# Learned estimates of DFT results (not simulated directly)

According to ML-r2SCAN, Ti5Ta4Y2 (P-1, no. 2) has a plasma frequency of 2.1 eV.

At the ML-r2SCAN level, Sr5Si3 on ZnO(10-10) shows an interface energy of -1.8 J/m².

At the ML-r2SCAN level, the AgPd5Se8 (100) surface (F-43m, no. 216) shows a surface energy of 0.5 J/m².

According to ML-r2SCAN with HSE06 band edges, HfB2 on AlAs(001) (remark: this method failed a lab check) has an electron barrier of 0.7 eV.

At the ML-r2SCAN level, GdB6 on 4H-SiC(0001) shows an interface energy of 2.3 J/m².

At the ML-r2SCAN with HSE06 band edges level, promethium on the germanium site (Pm_{Ge}) in ordered BeGe0.5Si0.5P2 (I-4, no. 82) (in the growth that favours it most) (remark: further charges may be stable) shows a formation energy with Fermi level in mid gap of 3.5 eV.

At the ML-r2SCAN level, C3PtO8 (I-42m) (at 300 K) shows an isotopically pure lattice thermal conductivity of 6 W/(m K).

At the ML-HSE06 level, a copper-site vacancy (V_{Cu}) in ordered CuAlTe0.5S1.5 (C2, no. 5) (remark: further charges may be stable) shows a transition level above valence band (0/-1) of 0.1 eV.

At the ML-r2SCAN+rVV10 with HSE06 band edges level, monolayer PtS2 on Cd(10-10) (remark: this method failed a lab check) shows an electron barrier of 0.7 eV.

According to ML-r2SCAN with hybrid band edges, Nb2Ti2O9 on a SiGe substrate (remark: a learned potential made the glass; this method failed a lab check) has an electron barrier of 0.5 eV.

At the ML-r2SCAN with HSE06's shift level, a-Si0.76Ba0.24O1.51N0.17 (remark: a learned potential made the glass; this method failed a lab check) shows a predicted Tauc gap of 5.7 eV.

At the ML-r2SCAN+rVV10 with HSE06 band edges level, P63/mmc Re(10-10) on F-43m ZnS(111)A, fit 2 (remark: this method failed a lab check) shows an electron barrier of 1.5 eV.

At the ML-r2SCAN level, LaEr4In3Sn2Ir4 (R-3, no. 148) shows a formation energy of -0.8 eV per atom.

At the ML-r2SCAN level, a single Cd ↔ Mg site swap in Mg2CdO3 (Immm, no. 71) (charge: 0) shows an energy to exchange two nearby atoms of -0.1 eV.

At the ML-r2SCAN level, Na2InCoO4 (P-3m1, no. 164) (remark: without LO-TO splitting) shows a highest zone-center phonon frequency of 589 cm⁻¹.

According to ML-r2SCAN+rVV10, a-Ge27Sb31Te13Se29 (at.%) (remark: a learned potential made the glass) has a formation energy of 0.0 eV/atom.

According to ML-r2SCAN, YGa2 on BeTe(110) has an interface energy of 0.0 J/m².

At the ML-r2SCAN level, Sc3Hf3Os4Ir2 (P4/mmm, no. 123) shows a resistivity at 300 K of 3.2 μΩ cm.

According to ML-r2SCAN+rVV10, C8H4Cu3N7 (C2/c, no. 15) has a mean electron effective mass of 4 electron masses.

According to ML-r2SCAN, from the Fermi surface, CaGa2Al4 (P42/mnm, no. 136) has a mean plasma frequency of 5.1 eV.

At the ML-r2SCAN level, the V2Pd5Au (201) surface (Cmmm, no. 65) shows a work function of 4.7 eV.

At the ML model of a dielectric-dependent hybrid + SOC level, the KTa0.75Sb0.25O3–KTa0.25Nb0.75O3 heterointerface, (001) orientation, at the in-plane lattice constant of SrTiO3 (remark: this method failed a lab check) shows an electron barrier from the first layer into the second of -0.9 eV.

At the ML-r2SCAN+rVV10 level, the Pt8IrLa15 (001) surface (Cm, no. 8) shows a surface energy of 0.8 J/m².

At the ML-r2SCAN level, a film of Nb3Be on ZrO2 (remark: a learned potential made the glass) shows a unrelaxed work of separation of 3.4 J/m².